Approximate values from a learned model for real and hypothetical materials

ML-r2SCAN+rVV10 with HSE06 band edges run on oP10-CrB4(101) contact to cubic AlP(110) (remark: this method failed a lab check) finished: electron barrier = 0.5 eV